Within ML-r2SCAN+rVV10, Sc5In6 [P21/c] is found to have an isochoric specific heat capacity (298 K) of 0.287 J/g·K.

Within ML-r2SCAN+U, N1 O6 Sr2 Ta1 [I4/m] is found to have an isochoric specific heat capacity (298 K) of 0.406 J/g·K.

Within ML-DFT (r2SCAN), Ca6Zn23 [Fm-3m] is found to have an isochoric specific heat capacity (298 K) of 0.398 J/g·K.

Within ML-DFT (r2SCAN), Ge3 Mn5 [P6_3/mcm] is found to have an isochoric specific heat capacity (298 K) of 0.377 J/g·K.

B6 Ho1 O18 Sc1 Sr6 [R-3] was studied in ML-DFT (r2SCAN), where its isochoric specific heat capacity (298 K) equals 0.498 J/g·K.

Cs1 H1 K1 P1 Zn1 [Cmc2_1] was studied in ML-r2SCAN+rVV10, where its isochoric specific heat capacity (298 K) equals 0.394 J/g·K.

Sn3AlTiS7 [P63] was studied in ML-DFT (r2SCAN), where its isochoric specific heat capacity (298 K) equals 0.416 J/g·K.

Be1 Hg1 Se2 [Pmc2_1] was studied in ML-DFT (r2SCAN), where its isochoric specific heat capacity (298 K) equals 0.242 J/g·K.

As1 Ca2 Cr1 S6 [P2_1/c] was studied in ML-r2SCAN+U, where its isochoric specific heat capacity (298 K) equals 0.569 J/g·K.

Within ML-DFT (r2SCAN), CrCo2Sn2BS8 [P1] is found to have an isochoric specific heat capacity (298 K) of 0.454 J/g·K.

P2 S8 Sr1 Th1 [C2/c] was studied in ML-DFT (r2SCAN), where its isochoric specific heat capacity (298 K) equals 0.407 J/g·K.

Within ML-DFT (r2SCAN), α-pentalithium aluminate is found to have an isochoric specific heat capacity (298 K) of 1.34 J/g·K.

Within ML-DFT (r2SCAN), Ag2 Ge2 La3 S14 Y3 [P6_3] is found to have an isochoric specific heat capacity (298 K) of 0.369 J/g·K.

Ca5 O6 Zn1 [C2] was studied in ML-DFT (r2SCAN), where its isochoric specific heat capacity (298 K) equals 0.702 J/g·K.

Within ML-DFT (r2SCAN), As3 Br1 Ca5 O12 [P6_3/m] is found to have an isochoric specific heat capacity (298 K) of 0.581 J/g·K.

Au1 Bi7 I3 Sn7 [P-1] was studied in ML-r2SCAN+rVV10, where its isochoric specific heat capacity (298 K) equals 0.154 J/g·K.